Within ML-r²SCAN+rVV10, Zn₂Ca₂P₃ in #12 (calculated at 300 K) is found to have a phonon frequency below which 50% of the heat is carried of 55.0 1/cm.